Crystal & Functional & Remark & Work of separation [J/m²] \\
\hline
I41/amd HfSiO4(110) on Fd-3m Y2Ti2O7(110) & ML-r2SCAN+rVV10 & this method failed a lab check & 1.23 \\
film of Na(110) on La₄Ti₃O₁₂(0001) & ML-r2SCAN+rVV10 & this method failed a lab check & 0.88 \\
Pnma NiSi(111) on I41/amd MoB(001) & ML-r2SCAN+rVV10 & this method failed a lab check & 3.83 \\
film of LaZn₅(101̄0) on RbMnF₃(100) & ML-r2SCAN+rVV10 & this method failed a lab check & 1.38 \\
R-3c Ba3W2O9(11-20) on 4H SiC(10-10) & ML-r2SCAN+rVV10 & this method failed a lab check & 1.34 \\
P63/mmc Ti2AlC(0001) on Pm-3m YMg(111) & ML-r2SCAN+rVV10 & this method failed a lab check & 2.66 \\
P6/mmm YGa2(10-11) on P3221 SiO2(10-11), fit 3 & ML-r2SCAN+rVV10 & this method failed a lab check & 2.18 \\
film of Ti₃B₄(001) on Ta₂C(011̄1) & ML-r2SCAN+rVV10 & this method failed a lab check & 3.74 \\